# Properties predicted by machine learning for materials that may not exist (not calculations)

ML-GW (G0W0 from r2SCAN) run on Sr2NiWSe6 (Fm-3m, cubic) finished: predicted band gap = 0.25 eV
ML-HSE06 run on K2NiCl5 (I4mm, tetragonal) finished: predicted band gap = 1.16 eV
ML-HSE06 run on Sn3As2SeI4 (R3m) finished: predicted band gap = 0.76 eV
ML-HSE06 run on BaNa2Li2HfH10 (I-42m, tetragonal) finished: predicted band gap = 3.75 eV
ML-HSE06 run on IrAs (Pnma, orthorhombic) finished: predicted band gap = 0.00 eV
ML-HSE06 run on Ba3SrSi2O9 (P-3m1, trigonal) finished: predicted band gap = 0.08 eV
ML-DD-r2SCANH with spin-orbit coupling run on K4V2O5S2 (C2/m, monoclinic) finished: predicted band gap = 4.18 eV
ML-HSE06 run on NaCa4Ge10O18ClF2 (P21/c, monoclinic) finished: predicted band gap = 4.09 eV
ML-HSE06 run on FrLi2ScCl6 (R-3, rhombohedral) finished: predicted band gap = 5.59 eV
ML-HSE06 run on magnesium sulphate (I-4, tetragonal) finished: predicted band gap = 7.69 eV
ML-HSE06 run on Nb4O7 (P-1, triclinic) finished: predicted band gap = 0.64 eV
ML-HSE06 run on Tl6Fe3NiF14 (P1, triclinic) finished: predicted band gap = 2.62 eV
ML-HSE06 run on KAl3O7 (R-3, rhombohedral) finished: predicted band gap = 5.61 eV
ML-HSE06 run on K2Ra2NiO4 (Cm, monoclinic) finished: predicted band gap = 3.00 eV
ML-HSE06 run on LiBaAlH6 (F-43m) finished: predicted band gap = 3.50 eV
ML-DD-r2SCANH with spin-orbit coupling run on NaCaI3 (R3c, rhombohedral) finished: predicted band gap = 6.10 eV